formula	space group	system	functional	remark	result
a-C-H-Si (30 at.% H and 23 at.% Si, balance C, mass density 2.333 g cm⁻³)	-	-	ML-r2SCAN+rVV10	a learned potential made the glass	E_form 0.2 eV/atom
Ag2InO4Sc	P-3m1	nitrogen dopant on an oxygen site (N_O)	ML-r2SCAN with HSE06 band edges	further charges may be stable	(+1/0) charge transition level above the VBM 0.3 eV
Ti5Ga2Sb2	Cmce	-	ML-r2SCAN meta-GGA	-	intraband plasma frequency 1.7 eV
CuLa4MgSn4	F-43m	-	ML-r2SCAN meta-GGA	-	predicted electronic band gap 0.0 eV
C14H12N2Se4Te	P2_1	-	ML-r2SCAN+rVV10	-	predicted electronic band gap 1.7 eV
HfTi3O8	P2/c	(010) surface	ML-r2SCAN meta-GGA	-	IP 8.0 eV
B2GeMg2Si5	P4/mbm	Ge and Mg on each other's sites, charge: 0	ML-r2SCAN meta-GGA	-	formation energy of a pair of neighbouring anti-site defects 1.3 eV
La2Mg3Sr	P4/mmm	-	ML-r2SCAN meta-GGA	-	bulk elastic modulus 28 GPa